# A fitted model's guesses for real and hypothetical materials (not first-principles results)

ML-r²SCAN+U gives BaCr(VO$_{4}$)$_{2}$ (space group #12) (300 K) a phonon thermal conductivity of the isotopically pure crystal of 2.45 W/(m K). ML-HSE06+D3 predicts that SmBSe3 (space group Pnma) has a formation energy per atom of -1.16 eV per atom. ML-r²SCAN+U and HSE06 gives AlO(TeO$_{3}$) (space group #14) a static ε$_{r}$ of 13.6. ML-r²SCAN, quasi-harmonic to first order gives CuV$_{2}$S$_{6}$ (space group #14) a direction-averaged linear expansion coefficient α$_{L}$(300 K) computed with the r2SCAN functional of 14.5 10⁻⁶/K. ML-r2SCAN meta-GGA gives amorphous Fe51Hf49 oxynitride with 12% N (remark: a learned potential made the glass) an ε$_{s}$ of 18.6. ML-r2SCAN meta-GGA gives CeYPb2F10 (space group P213) a bulk modulus of 61 GPa. ML-r²SCAN+rVV10 gives Ac5GeY4 (space group I4/m) a bulk modulus of 32.6 GPa. ML-r²SCAN+rVV10 gives 77.3SiO$_{2}$·12.3P$_{2}$O$_{5}$·10.4Y$_{2}$O$_{3}$ glass (remark: a learned potential made the glass) a ΔE$_{form}$ of -2.99 eV per atom. an ML model of the study of a defect (r²SCAN, against HSE06's band edges) predicts that $\mathrm{Y_{Te}}$ in B3 BeTe (remark: further charges may be stable) has a defect formation energy E$_{f}$ (E$_{F}$ at midgap, most favorable chemical potentials) of 4.62 eV. ML-HSE06 hybrid DFT gives $\mathrm{Au_{S}}$ in CaZrS$_{3}$ (space group #62) (remark: further charges may be stable) a (+/0) thermodynamic transition level above the valence band edge of 1.63 eV. ML-r2SCAN meta-GGA predicts that a neutral O vacancy in NiGeTeO6 (space group P312) (O-rich) has an E$_{f}$ of 3.02 eV. ML-r2SCAN meta-GGA predicts that a (001)-oriented Ru$_{4}$Pr$_{3}$Zn$_{4}$ surface (space group #71) has a specific surface energy of 1.21 J/m². ML-r²SCAN+rVV10 with HSE06 band edges gives bismuth(0001) deposited on boron arsenide (111)B (remark: this method failed a lab check) a φ$_{Bn}$ of 1.50 eV. ML-r2SCAN meta-GGA gives Rb$_{2}$K$_{3}$AuAs$_{2}$ (space group #194) an electron band mass of 0.240 mₑ. ML-r2SCAN meta-GGA predicts that the (10-10) surface of SmAgSi (space group P-62m) has a r2SCAN-calculated fluorine adsorption energy ΔE_F of -2.87 eV. ML-r²SCAN with HSE06 band edges gives the silicon(111)/Er$_{5}$Si$_{3}$ interface, with Mg segregated at the interface (remark: this method failed a lab check; 4f levels left out) a φ$_{Bn}$ of 0.30 eV.